Learned estimates of DFT results for known or invented materials (not calculations):

ML-r2SCAN gives Ba3Ag3P2As (P-62m) a R at λ = 650 nm of 36.8 %.
ML-r2SCAN gives O5 P1 Sb1 (P2_12_12_1) a hydrostatic pressure coefficient of the energy gap of 92 meV/GPa.
ML-r2SCAN predicts that Bi1 Cr2 Sb2 Zr4 (C2) has an E_coh per atom of 4.55 eV/atom.
ML-r2SCAN predicts that Ni3 Pd4 Zn2 (C2/m) has a ρλ product along the least favorable axis of 14.4 ×10⁻¹⁶ Ω m².
ML-r2SCAN+rVV10 shifted to the HSE06 gap predicts that Co2Sn3Se3 (R-3) has a birefringence (λ = 589 nm) of 0.166.
ML-r2SCAN+U gives Ag5Mn2F12 (C2/m) a transverse elastic wave velocity vt of 1.45 km s⁻¹.
ML-r2SCAN+U gives Be1 Fe4 Ni1 O8 (R3m) (at 300 K) a heat-capacity-weighted anharmonic linewidth-to-frequency ratio in percent of 1.76.
ML-HSE06 gives Cu1 Lu2 O12 Se4 (P2_1/c) a predicted Eg^dir of 4.34 eV.